Machine-learning estimates for materials that may not exist:

Formula	Space group	Functional	Average interband ε₂ between 800 and 2500 nm
cubic MnPtSn	No. 216	ML-DFT-r2SCAN	15
tetragonal LaPtInW<sub>2</sub>	No. 129	ML-DFT-r2SCAN	32
Pt15Sc4	I-43d	ML-DFT-r2SCAN	44
orthorhombic PdZn<sub>5</sub>	No. 59	ML-DFT-r2SCAN	27
orthorhombic YMg<sub>4</sub>Pd	No. 51	ML-DFT-r2SCAN	43
tetragonal BaCd<sub>2</sub>As<sub>3</sub>	No. 139	ML-DFT-r2SCAN	7
orthorhombic LaNi<sub>5</sub>B<sub>2</sub>	No. 71	ML-DFT-r2SCAN	43
tetragonal La<sub>2</sub>Au<sub>2</sub>In	No. 127	ML-DFT-r2SCAN	38
hexagonal CaRh<sub>3</sub>SnSi	No. 187	ML-DFT-r2SCAN	26
tetragonal MgGa<sub>2</sub>Ge	No. 123	ML-DFT-r2SCAN	59
tetragonal LaVRhP<sub>2</sub>	No. 119	ML-DFT-r2SCAN	26
Sc3Pd2MoSn3	P-62m	ML-DFT-r2SCAN	23
orthorhombic Mn<sub>5</sub>Zn<sub>3</sub>Ga<sub>3</sub>SbPd<sub>4</sub>	No. 47	ML-DFT-r2SCAN	36
orthorhombic CaIrIn<sub>3</sub>Ga	No. 51	ML-DFT-r2SCAN	17
NbCu10MoP4	Cm	ML-DFT-r2SCAN	35
Sn15Ge5Te4Se16	Fddd	ML-DFT-r2SCAN	24
tetragonal Y<sub>2</sub>Pd<sub>3</sub>AlSi<sub>4</sub>	No. 115	ML-DFT-r2SCAN	24
orthorhombic Nb<sub>2</sub>NiGa<sub>3</sub>	No. 25	ML-DFT-r2SCAN	34
ErNi4Ag	F-43m	ML-DFT-r2SCAN	48
Ba2Ca6Pt	Fm-3m	ML-DFT-r2SCAN	28
orthorhombic InZrPd<sub>2</sub>	No. 63	ML-DFT-r2SCAN	28
TiCu2Au	Fm-3m	ML-DFT-r2SCAN	30
hexagonal LaRh<sub>6</sub>Sn<sub>4</sub>	No. 187	ML-DFT-r2SCAN	36
Sr3Y8Zn4Sn	P-4m2	ML-DFT-r2SCAN	32